compound, space group, system, functional, remark, result
WSi2/ZnO (000-1), -, -, ML-r2SCAN meta-GGA, -, interfacial energy -0.2 J/m²
rhombohedral La2V3SiBiC4(11-26) surface, #160, -, ML-r2SCAN meta-GGA, -, surface energy σ 1.1 J/m²
junction between AlGaSb (Al content 81.25%) and In0.3125Al0.6875As0.375Sb0.625 on GaSb(110), -, -, ML-HSE06 + SOC, this method failed a lab check, valence band offset ΔEv (positive if lower in the second layer) 0.1 eV
monoclinic AgCuReCl6, #4, -, ML-r2SCAN meta-GGA, -, shear modulus μ 8 GPa
tetragonal Y3BiO3(100) surface, #136, -, ML-r2SCAN meta-GGA, -, E_vac − E_VBM 2.7 eV
trigonal YbGe2Si2, #164, -, ML-PBEsol + SOC, -, resistivity ρ at 300 K 24 micro-ohm cm
orthorhombic sodium iodate (NaIO3), #62, (110) slab, ML-r2SCAN meta-GGA, -, E_vac − E_VBM 6.7 eV
a-SiO2/MoO_x/a-HfO2, -, -, ML-r2SCAN meta-GGA, a learned potential made the glass; this method failed a lab check; the HfO2 is largely crystalline, threshold voltage shift -0.25 V